Estimates, from a fitted model

For each compound: ML-estimated fundamental gap [eV]; ML-estimated enthalpy of formation [eV atom⁻¹]; ML-estimated volume per atom [Å³/atom]
Ga1.92Fe0.08O3 (R-3c) | 4.12, -2.20, 10.01
SnH5CI2.42Br0.58N2 | 1.71, -0.32, 20.3
PbSe0.9Te0.1 | 0.19, -0.48, 29.2
Ge0.9987Al0.0013O2 | 4.81, -1.95, 11.05
CsNiPbF7 | 3.30, -2.31, 16.66
rhombohedral RbZn1.88Ni0.12LaBr2O3 (R32) | 4.52, -2.25, 23.6
TlSbRh2P2Se9 | 1.25, -0.35, 24.7
Na2Nb3.96Ru0.04Se4O19 | 3.30, -1.98, 14.14
monoclinic In0.9Al0.1Sb2S4Cl (C2/m) | 1.80, -0.55, 24.4
K4FeAsO6 (C2/c) | 2.77, -1.86, 16.85
Ba10Ta5Fe3O27 | 2.55, -3.08, 13.89
Y0.44Sc1.56O3 | 5.81, -3.95, 12.06
tetragonal CuSe1.55InS0.45 (I-42d) | 1.08, -0.54, 23.5
As0.78P1.22S5 | 2.59, -0.21, 25.4
tetragonal Ti0.95Ge0.05O2 (I4_1/amd) | 3.26, -3.20, 11.30
Rb2Mo3S3O16 | 3.00, -1.77, 15.34
Ge1.07Sn0.93Bi2Te5 | 0.26, -0.26, 31.3
KGeAs | 0.88, -0.41, 27.4
orthorhombic Ba0.2Hg0.8O (Pnma) | 2.31, -1.03, 17.58
Be3Al2F0.24Si5.76O18 | 9.02, -3.20, 11.61
K0.3Rb0.7ScS2 | 3.10, -2.01, 23.8
monoclinic InAg5S4 (P2_1/m) | 1.31, -0.28, 20.5
NaIn(BrO3)4 | 4.82, -0.40, 15.51
RbBa2Br5 | 6.13, -2.46, 35.7
Be3As2 | 1.33, -0.28, 14.31
tetragonal Cr2CoI4 (I-42m) | 1.63, -0.47, 29.7
Cs2Ba3FeGe2S9 | 2.17, -1.51, 28.9
GaSnAgS4 | 2.35, -0.60, 23.5
Cs2WO3 | 1.86, -1.96, 22.0
Ba6Zr2Cd3Se13 | 1.84, -1.74, 29.1
Tl2Ba(SeO4)2 | 4.16, -1.40, 16.90
RbBaPO4 | 7.12, -3.00, 16.27